formula, space group, system, method, remark, result
(SeF3)(AgF4), F23, -, ML-HSE, -, predicted E_gap 3.2 eV
Sr₂TiO₄(001)–Fe(110) interface, -, -, ML-r2SCAN+rVV10, this method failed a lab check, interfacial work of separation 1.2 J m⁻²
ZnSnB2P4, I-4, -, ML-HSE06+D3, -, predicted E_gap 1.4 eV
HN₃Th₂, #156, -, ML-r²SCAN, -, hole effective mass m_p* 1.1 m_e
Hf3InTe, Pm-3m, "In and Hf on each other's sites, charge: 0", ML-r²SCAN, -, antisite pair formation energy (nearby sites) 1.5 eV
Rh(111) on ZrO2(111) (baddeleyite structure), -, -, ML-r2SCAN+rVV10, this method failed a lab check, interfacial work of separation 1.5 J m⁻²
"a-ZnO–In₂O₃–SiO₂–Ga₂O₃ (64.6 mol% ZnO, 20.5 mol% In₂O₃, 11.2 mol% SiO₂, 3.7 mol% Ga₂O₃)", -, -, ML-r2SCAN+rVV10, a learned potential made the glass, formation energy E_f -1.8 eV/atom
monolayer GaSe on TiN(100), -, -, ML-r2SCAN+rVV10, -, rigid work of separation 0.6 J m⁻²